None of the values below was calculated or measured; each is a machine-learned estimate of what the named method would yield. Some random noise has been added.

At the ML-HSE06 level, the complex binding energy (neutral defects, energy released on pairing) for the niobium–chlorine complex (Nb_B–Cl_i) in BN (F-43m) is 3.77 eV.
[ML-r2SCAN] The dopant segregation energy (positive if the dopant prefers the semiconductor interior to every interface site) for ZrC on Si(110) with the Mg-on-Si substitution at the interface (remark: an idealized interface) is -2.8 eV.
The entry for Fe at an interstitial site added to a cluster of two Al substituted next to a vacancy in Si (remark: all defects neutral) records the ML-HSE06 interstitial trapping energy as 2.6 eV.
Property: binding energy of the complex (positive means attraction) for neutral pair from neutral constituents; system: Se on Ge's site next to interstitial W in zinc-blende SiGe (F-43m, an ordered alloy); ML-HSE06 value: 0.77 eV.
ML-r2SCAN separation energy per unit area (after relaxation, impurity kept on the side that minimizes the energy) for the interface between In(101) and Ti5Si3(10-10) containing C impurities at 2.6e14 cm⁻² (remark: not checked against measurements): about 1.48 J/m².
We consider the B-Ag pair (B_i–Ag_i) in ceria (CeO2), for which the ML-HSE06 E_bind for neutral pair from neutral constituents (energy cost of separating the pair) is 0.9 eV.
Next is YVO4(100) covered first with a sheet density of 1.1e15 S atoms per cm² and then with Au(111) (remark: this method failed a lab check: a work of adhesion's change between two substrates), where ML-r2SCAN+rVV10 puts the relaxed work of adhesion at 0.56 J/m².
ML-r2SCAN predicts the work of adhesion (energy per area to part the interface into relaxed surfaces, leaving the impurity where the energy is lower) for Cr(110) bonded to VN(110) with O at 11.3 atoms per nm² in between (remark: not checked against measurements) to be 1.25 J/m².
